# Estimates from a network trained on simulations for possibly hypothetical materials

YPt2 on top of 3C-SiC(110)
functional: ML-r2SCAN with HSE06 band edges
remark: this method failed a lab check
Ec − EF at the interface: 0.7 eV

VPt on 3C-SiC(001)
functional: ML-r2SCAN with HSE06 band edges
remark: this method failed a lab check
Ec − EF at the interface: 0.7 eV

TaNi2 on top of InP(001)
functional: ML-r2SCAN with HSE06 band edges
remark: this method failed a lab check
Ec − EF at the interface: 0.4 eV

PtIn2 on AlGaSb2(110)
functional: ML-r2SCAN with HSE06 band edges
remark: this method failed a lab check
Ec − EF at the interface: 0.5 eV

ZrZn on top of AlSb(001)
functional: ML-r2SCAN with HSE06 band edges
remark: this method failed a lab check
Ec − EF at the interface: 0.9 eV

Pt2Ga3 on BAs(001)
functional: ML-r2SCAN with HSE06 band edges
remark: this method failed a lab check
Ec − EF at the interface: 1.4 eV

VNi2Ga on top of ZnSe(110)
functional: ML-r2SCAN with HSE06 band edges
remark: this method failed a lab check
Ec − EF at the interface: 0.8 eV

PtTe2 on top of N-terminated diamond(110)
functional: ML-r2SCAN with HSE06 band edges
remark: this method failed a lab check
Ec − EF at the interface: 2.3 eV